Estimates, from a fitted model

Columns: ML-estimated index of refraction; ML-estimated melting temperature [K]
Pr2(WO4)3 1.97, 1500
F6 Mn1 Na2 1.44, 800
Ba3 Ir1 O6 Sr1 1.89, 1800
F6 Fe1 K2 Na1 1.43, 1100
indium dichloride (InCl2) 1.89, 520
Mn2 O12 Rb2 Te3 1.89, 1300
Ce0.96Tb0.04O1.925 2.38, 2800
Cl6 F8 N2 Te1 1.62, 240